Surrogate-model predictions

compound, functional, remark, result
LaZn (110) [Pm-3m]/Hf3Te2 (001) [I4/mmm], ML-estimated r2SCAN+rVV10, -, interface separation energy 1.11 J m⁻²
RbLaO2 (0001) [R-3m]/BiVO4 (110) [C2/c], ML-estimated r2SCAN+rVV10, -, interface separation energy 0.55 J m⁻²
Au(111) on LaPO4(010) (monazite structure), ML-estimated r2SCAN+rVV10, this method failed a lab check: a work of adhesion's change between two substrates, work of interfacial separation per unit area 0.53 J m⁻²
Pnma PtGe(001) on I41/amd ScVO4(101), ML-estimated r2SCAN+rVV10, this method failed a lab check: work of separation, interface separation energy 0.71 J m⁻²
NbSe2 (0001) [P63/mmc]/Os (0001) [P63/mmc], ML-estimated r2SCAN+rVV10, -, interface separation energy 1.76 J m⁻²
Pmn21 Ag3AsS4(110) on Pmn21 AgCd2GaS4(110), ML-estimated r2SCAN+rVV10, -, interface separation energy 0.69 J m⁻²
Cu2CdGeTe4 (001) [I-42m]/SrTiN2 (001) [P4/nmm], ML-estimated r2SCAN+rVV10, -, interface separation energy 0.61 J m⁻²
LaCu2 (0001) [P6/mmm]/CaCN2 (01-12) [R-3m], ML-estimated r2SCAN+rVV10, this method failed a lab check: work of separation, interface separation energy 0.82 J m⁻²